ML estimates (not calculations).

InMgRhZn (space group R3m) | ML-r²SCAN | B<sub>0</sub>: 98 GPa
Na2LiSc3Sn2PbO12 (space group P21/c) | ML-r²SCAN (remark: without LO-TO splitting) | highest-frequency Γ mode without LO–TO splitting: 678 1/cm
orthorhombic SrHfO<sub>3</sub> (space group Pnma), O vacancy (VO) | ML-DD-RSH-CAM (remark: further charges may be stable) | (0/1+) donor level above the valence band: 5.4 eV
Zr4AlGeC2 (space group P-6m2) | ML-r²SCAN | shear elastic modulus: 97 GPa
IrNi/a-ZrO<sub>2</sub> interface | ML-r²SCAN (remark: a learned potential made the glass) | work of separation W<sub>sep</sub> without relaxation: 2.1 J/m2
In2WN4 (space group Fd-3m), (331) surface, from the bulk band edges | ML-HSE | IP: 6.0 eV
Bi (space group R-3m), Sn at infinite dilution | ML-r2SCAN+rVV10 | E<sub>sol</sub> relative to the pure solute element: 0.2 eV
Cs<sub>3</sub>As<sub>2</sub>Te<sub>4</sub>(021) (space group C2/c) | ML-r²SCAN | surface energy σ: 0.1 J/m2
germanium/Ga<sub>0.6875</sub>In<sub>0.3125</sub>P heterostructure on GaAs(110) | ML-HSE06+SOC (remark: this method failed a lab check) | ΔE<sub>c</sub> (In<sub>0.3125</sub>Ga<sub>0.6875</sub>P relative to Ge): 0.3 eV
Ca<sub>3</sub>HfV<sub>2</sub>B<sub>2</sub>O<sub>13</sub> (space group P2<sub>1</sub>/m) | ML-r2SCAN+rVV10 | enthalpy of formation: -3.1 eV per atom
amorphous S85Zn7Hf4Ti4 oxide | ML-r2SCAN+rVV10 (remark: a learned potential made the glass) | E: 46 GPa
Ca7RhN6 (space group Ibam), Ca migration by the interstitial mechanism, charge: 1, path: the easiest | ML-r2SCAN on a learned potential's paths | migration energy barrier: 0.6 eV
amorphous Sn<sub>0.81</sub>Si<sub>0.19</sub>O<sub>2</sub> | ML-r²SCAN (remark: a learned potential made the glass) | low-frequency dielectric constant: 13
In (space group I4/mmm), dilute Cr solute | ML-r²SCAN | E<sub>sol</sub> relative to the pure solute element: 0.8 eV
N<sub>2</sub>S<sub>3</sub>O<sub>2</sub> (space group C2/c) | ML-r2SCAN+rVV10 | enthalpy of formation: -0.1 eV per atom
InGe<sub>5</sub>As<sub>2</sub> (space group R3m) | ML-r2SCAN+rVV10 | shear elastic modulus: 32 GPa
monolayer platinum disulfide in contact with Ta<sub>2</sub>Se | ML-r2SCAN+rVV10 | ideal work of separation (unrelaxed): 0.4 J/m2
LaAg(SeO4)2 (space group P-1) | ML-HSE06 with spin-orbit coupling where it matters | average electron effective mass: 0.5 m0
In<sub>2</sub>Rh<sub>9</sub>Al (space group P4/mmm) | ML-r²SCAN | Drude plasma energy ħΩ_p: 4.4 eV
Al<sub>5</sub>Te<sub>3</sub>O<sub>12</sub> (space group P1) | ML-r2SCAN+U | predicted bandgap: 0.7 eV
SrIn2SnBi2 (space group Pmc21) | ML-r2SCAN+rVV10 | predicted bandgap: 0.0 eV
Ni<sub>2</sub>HfSb (space group P6<sub>3</sub>/mmc) | ML-r²SCAN | electron-phonon resistivity at 300 K: 46 uOhm cm
Ruddlesden–Popper Sr<sub>4</sub>Ti<sub>3</sub>O<sub>10</sub>, Zn-for-Ti substitution (ZnTi) | an ML model of the study of a defect (r2SCAN, against HSE06's band edges) (remark: further charges may be stable) | defect formation energy at mid-gap under the most favorable growth conditions: 0.4 eV
MgNi3PtRh (space group Cmce) | ML-r²SCAN | predicted bandgap: 0.0 eV